{"compound": "a-GaAsSeS (atomic ratio Ga:As:Se:S = 12:33:15:40)", "method": "ML-r²SCAN+rVV10", "remark": "a learned potential made the glass", "Young's modulus [GPa]": 22}
{"compound": "crystalline Ni₃W/a-HfO₂ interface", "method": "ML-r2SCAN", "remark": "a learned potential made the glass", "work of separation W_sep without relaxation [J/m^2]": 2.4}
{"compound": "RhGa on GaN(10-10)", "method": "ML-r2SCAN", "interfacial energy [J/m^2]": 1.7}
{"compound": "a-Si–Mg–O–N (29.7 at.% Si, 7 at.% Mg, 57 at.% O and 6.3 at.% N)", "method": "ML-r2SCAN", "remark": "a learned potential made the glass", "formation energy per atom [eV per atom]": -2.7}
{"compound": "A15 wolfram", "system": "single cobalt impurity atom", "method": "ML-r2SCAN", "solution energy E_sol (elemental solute reference) [eV]": 0.8}
{"compound": "Li on 3C-SiC(001)", "method": "ML-r2SCAN", "interfacial energy [J/m^2]": 1.2}
{"compound": "Mg₄La₆O₁₃", "space_group": "No. 38", "method": "ML-HSE06", "predicted band-gap energy [eV]": 3.9}
{"compound": "TbMgSc₃H₃SO₁₁", "space_group": "No. 15", "method": "ML-r2SCAN", "hole effective mass [m0]": 8}
{"compound": "P213 CoSi(110) on P63/mmc SrIn2P2(0001)", "method": "ML-r²SCAN+rVV10", "remark": "this method failed a lab check", "interfacial work of separation [J/m^2]": 2.0}
{"compound": "NbMo₃B₂C₂", "space_group": "No. 187", "system": "(10-10) surface plane", "method": "ML-r2SCAN", "ΔE_N* (r2SCAN) [eV]": -1.7}
{"compound": "ScSb in contact with Ge(111)", "method": "ML-r2SCAN", "interfacial energy [J/m^2]": 0.4}
{"compound": "chalcopyrite BeGeP₂", "method": "ML-r2SCAN", "hole effective mass [m0]": 0.4}